ML-r2SCAN+rVV10 with HSE06 band edges predicts that Bi$_2$SiO$_5$(100) covered by CdCN$_2$(01$\bar{1}$2) has a conduction band offset (CdCN$_2$ relative to Bi$_2$SiO$_5$) of 1.25 eV.

ML-r2SCAN+rVV10 gives Cr2GeNbS6 (space group R3) a spin polarization at the Fermi level of 51 %.

ML-r2SCAN+rVV10 gives AlP(100) grown on Ba$_3$As$_2$O$_8$(01$\bar{1}$2) a minimum atom–atom distance between film and substrate of 1.81 angstrom.

ML-r2SCAN predicts that intermetallic Sr$_{20}$Nb$_8$AlCu (space group P6/mmm) has an average interband dielectric loss factor ε″ over the 800–2500 nm band of 31.7.